Estimates for ideal, clean interfaces

When rutile-type RuO₂(100) covered by body-centered cubic W(100) is calculated with ML-r²SCAN+rVV10, the work of separation is 4.72 J/m².

When B1 ErAs(100) covered by monoclinic CuAl(001) is calculated with ML-r²SCAN+rVV10, the work of separation is 1.83 J/m².

When hexagonal WSe₂(0001) covered by orthorhombic Cs₂P₃(001) is calculated with ML-r²SCAN+rVV10, the work of separation is 0.21 J/m².

When tetragonal Ni₃P(110) covered by tetragonal MoB(001) is calculated with ML-r²SCAN+rVV10, the work of separation is 3.29 J/m².

We ran ML-r²SCAN+rVV10 on rhombohedral RhF₃(011̄2) covered by hexagonal AlN(112̄0) and found that its work of separation is 2.59 J/m².

When orthorhombic Pd₂B(010) covered by D8m W₅Si₃(100) is calculated with ML-r²SCAN+rVV10, the work of separation is 3.48 J/m².

When face-centered cubic Al(111) covered by CsCl-type ErMg(110) is calculated with ML-r²SCAN+rVV10, the work of separation is 2.26 J/m².

When body-centered cubic Ta(110) covered by hexagonal Pt₂B(0001) is calculated with ML-r²SCAN+rVV10, the work of separation is 5.07 J/m².

When monoclinic Ni₃Sn₄(201̄) covered by monoclinic MoTe₂(001) is calculated with ML-r²SCAN+rVV10, the work of separation is 0.7 J/m².

We ran ML-r²SCAN+rVV10 on rhombohedral RbLuS₂(101̄4) covered by hexagonal Li₃As(101̄0) and found that its work of separation is 0.54 J/m².

When cubic MgSe₂(100) covered by chalcopyrite CuInTe₂(001) is calculated with ML-r²SCAN+rVV10, the work of separation is 0.42 J/m².

When orthorhombic LaYO₃(100) covered by Chevrel-phase Mo₃Te₄(011̄2) is calculated with ML-r²SCAN+rVV10 (remark: this method failed a lab check: work of separation), the work of separation is 0.68 J/m².

We ran ML-r²SCAN+rVV10 on orthorhombic CaSnO₃(010) covered by cubic BaNbO₃(110) (remark: this method failed a lab check: work of separation) and found that its work of separation is 1.99 J/m².

When R-3 Mo3Te4(11-20) on Fm-3m Pt(111) is calculated with ML-r²SCAN+rVV10, the work of separation is 2.05 J/m².

We ran ML-r²SCAN+rVV10 on cubic Yb(100) covered by cubic BaMoO₃(100) and found that its work of separation is 2.16 J/m².

We ran ML-r²SCAN+rVV10 on Al-terminated 211 MAX-type Ti₂AlC(0001) covered by Pt(111) (remark: this method has passed no lab check, and failed one on pairs that react) and found that its work of separation is 4.92 J/m².